Rough figures, taken from calculations and perturbed at random

{"formula": "wurtzite GaN", "sg": "P63mc", "case": "F on N's site next to Sn on Ga's site", "xc": "approximate HSE06", "fixed-charge binding energy (q = +1) [eV]": 1.55}
{"formula": "4H-SiC", "case": "Ti on Si's site next to a vacancy of C", "xc": "approximate HSE06", "binding energy associated with Ti_Si(0) + v_C(-2) → Ti_Si–v_C(-2) [eV]": 2.93}
{"formula": "m-HfO2", "case": "C substituting for O next to Ta replacing a Hf atom", "xc": "approximate HSE06", "remark": "the host may rearrange around C_O–Ta_Hf(+5); C_O–Ta_Hf(+5) may not be converged", "binding energy (attraction positive) for C_O(+4) + Ta_Hf(+1) → C_O–Ta_Hf(+5) [eV]": -0.77}
{"formula": "α-quartz SiO2", "sg": "P3221", "case": "nearest-neighbor pair of a sodium atom at an interstitial site and a carbon atom occupying a silicon site", "xc": "approximate HSE06", "remark": "C_Si–Na_i can rearrange into a lower defect", "pair binding energy at total charge +1 [eV]": 0.11}
{"formula": "corundum (Al2O3)", "case": "Ca on Al's site next to Si on Al's site", "xc": "approximate HSE06", "binding energy (positive if they attract) (between neutral defects) [eV]": 7.21}
{"formula": "A-La2O3", "case": "Hf at a La site beside F on the O site", "xc": "approximate HSE06", "energy released by the reaction F_O(-1) + Hf_La(-1) → F_O–Hf_La(-2) [eV]": 0.68}
{"formula": "zinc-blende SiGe", "sg": "F-43m", "case": "C on Si's site next to interstitial F, an ordered alloy", "xc": "approximate HSE06", "remark": "C_Si–F_i(+1) can rearrange into a lower defect; C_Si(0) can rearrange into a lower defect; F_i can rearrange into a lower defect", "complex binding energy with E_F at mid-gap [eV]": 0.22}
{"formula": "wurtzite AlN", "sg": "P63mc", "case": "B atom occupying an Al site paired with a Zr_Al substitution", "xc": "approximate HSE06", "pair binding energy (B_Al(0) + Zr_Al(-1) → B_Al–Zr_Al(-1)) [eV]": 0.66}
{"formula": "β-Ga2O3", "case": "one S atom in place of a host O atom and the Si_Ga substitutional defect on neighbouring sites", "xc": "approximate HSE06", "pair binding energy for a Fermi level at the conduction band's bottom [eV]": -0.32}
{"formula": "bixbyite Y2O3", "case": "Hf on Y's site next to Si on Y's site", "xc": "approximate HSE06", "binding energy (positive if they attract) (Hf_Y(+1) + Si_Y(+2) → Hf_Y–Si_Y(+3)) [eV]": -0.33}
{"formula": "HfZrO4", "sg": "Pc", "case": "vacant Hf site directly beside the V_O defect, an ordered alloy", "xc": "approximate HSE06", "remark": "the host may rearrange around v_Hf–v_O(+2); a lower state of v_Hf–v_O(+2) may be missing; v_Hf(0) can rearrange into a lower defect; the host may rearrange around v_Hf(0); v_Hf can rearrange into a lower defect", "pair binding energy for a Fermi level at the host's own trapped hole's level [eV]": 1.15}
{"formula": "2H-MoS2", "sg": "P63/mmc", "case": "Ti_Mo-V_S complex", "xc": "approximate HSE06", "energy gain upon Ti_Mo(-1) + v_S(0) → Ti_Mo–v_S(-1) [eV]": 0.49}
{"formula": "bixbyite In2O3", "case": "complex of W replacing an In atom and Zn in place of one In atom", "xc": "approximate HSE06", "pair binding energy at total charge +2 [eV]": 1.65}
{"formula": "rock-salt MgO", "case": "substitutional N on the O sublattice next to a vacancy on the O site", "xc": "approximate HSE06", "pair binding energy for a Fermi level at the conduction band's bottom [eV]": 0}
{"formula": "CaF2", "sg": "Fm-3m", "case": "V_Ca-H_i complex", "xc": "approximate HSE06", "remark": "the host may rearrange around v_Ca–H_i(+1); the host may rearrange around v_Ca(0)", "binding energy (positive if they attract) (v_Ca(0) + H_i(+1) → v_Ca–H_i(+1)) [eV]": 1.1}
{"formula": "zinc-blende GaAs", "case": "empty Ga lattice site as a nearest neighbour of a single N atom replacing As", "xc": "approximate HSE06", "remark": "v_Ga can rearrange into a lower defect", "energy lowering upon pairing, N_As(0) + v_Ga(-3) → N_As–v_Ga(-3) [eV]": 0.28}
{"formula": "germanium", "case": "substitutional As on the Ge sublattice beside Al on the Ge site", "xc": "approximate HSE06", "equilibrium binding energy at mid-gap [eV]": 0.73}
{"formula": "wurtzite ZnO", "sg": "P63mc", "case": "complex of Al on the Zn site and a vacant Zn site", "xc": "approximate HSE06", "binding energy for all-neutral constituents [eV]": 2.45}
{"formula": "monoclinic ZrO2", "case": "nearest-neighbor pair of Nb at a Zr site and a Cl atom occupying an O site", "xc": "approximate HSE06", "pair binding energy (Cl_O(+1) + Nb_Zr(0) → Cl_O–Nb_Zr(+1)) [eV]": 0.36}
{"formula": "silicon", "case": "first-neighbour pair formed by Sn substituting for Si and Pt at a site normally held by Si", "xc": "approximate HSE06", "binding energy (positive if they attract) (between neutral defects) [eV]": 0.54}
{"formula": "cubic Sc2O3", "sg": "Ia-3", "case": "F on O's site next to interstitial H", "xc": "approximate HSE06", "binding energy for F_O(+1) + H_i(+1) → F_O–H_i(+2) [eV]": 0.16}
{"formula": "sinoite (Si2N2O)", "case": "complex of a fluorine atom occupying an oxygen site and an O_N substitution", "xc": "approximate HSE06", "binding energy (positive if they attract) (Fermi level at mid-gap) [eV]": 1.23}